compound; symmetry; method; hole mass [m_e]
CrRh₂BiO₆; R3; ML-r2SCAN+U; 3.4
AgBC₄O₈; Cmcm; ML-DFT-r2SCAN; 7.4